About these data: all values are estimated by a machine-learned model of the named method and are neither calculated nor measured. Some random noise has been added.

The estimated HSE06 functional places the pair binding energy for a single S interstitial with Cr at an interstitial site as its nearest neighbour in Al2O3 (R-3c) (remark: all defects neutral) at about 4.5 eV.
Method: estimated HSE06; property: pair dissociation energy (energy needed to split the neutral pair into isolated neutral defects); structure: the nearest-neighbour configuration of Hf at a site normally held by Ge and Ca substituting for Ge in SiGe (F-43m); value: 1.0 eV.
For the interface segregation energy of an interstitial Pd atom at the junction of V3Ir and Si(001) (remark: an idealized interface), estimated r2SCAN yields -2.01 eV.
If you need the segregation energy (final minus initial energy as the dopant leaves the semiconductor interior for the best interface site) for the Ga-on-Ge substitution at the buried interface of Sc3Si5 (AlB2 type with ordered vacancies)-covered Ge(001) (remark: an idealized interface), estimated r2SCAN gives about -0.72 eV.
